Properties predicted by machine learning for possibly hypothetical materials (not calculations).

| crystal | method | remark | electron barrier from the first layer into the second [eV] |
|---|---|---|---|
| junction between K0.5Na0.5SbO3 and La0.5Bi0.5LuO3, strained to CaZrO3 (001) | an ML model of a dielectric-dependent hybrid+SOC | this method failed a lab check | 3.15 |
| junction between SrZrO3 and Ba0.5Ca0.5SnO3, strained to BaSnO3 (001) | an ML model of a dielectric-dependent hybrid+SOC | this method failed a lab check | -2.41 |
| junction between La0.5Y0.5Sc0.75Lu0.25O3 and PbZrO3, strained to NaSbO3 (001) | an ML model of a dielectric-dependent hybrid+SOC | this method failed a lab check | -2.50 |
| junction between PbZr0.75Ti0.25O3 and BaZr0.5Ti0.5O3, strained to Ca0.5Pb0.5Zr0.5Ge0.5O3 (001) | an ML model of a dielectric-dependent hybrid+SOC | this method failed a lab check | -0.07 |
| junction between β-(Al0.625Ga0.375)2O3 and β-(Al0.75Ga0.25)2O3, strained to β-AlIn0.25Ga0.75O3 (−201) | an ML model of a dielectric-dependent hybrid+SOC | this method failed a lab check | 0.18 |
| junction between Sr0.5Pb0.5TiO3 and NaTa0.25Nb0.75O3, strained to NdScO3 (001) | an ML model of a dielectric-dependent hybrid+SOC | this method failed a lab check | -0.26 |
| junction between AgNbO3 and LaGa0.5Sc0.5O3, strained to KNb0.25Sb0.75O3 (001) | an ML model of a dielectric-dependent hybrid+SOC | this method failed a lab check | 3.50 |
| junction between NaSbO3 and Ba0.5Pb0.5ZrO3, strained to Sr0.5Ca0.5HfO3 (001) | an ML model of a dielectric-dependent hybrid+SOC | this method failed a lab check | 2.45 |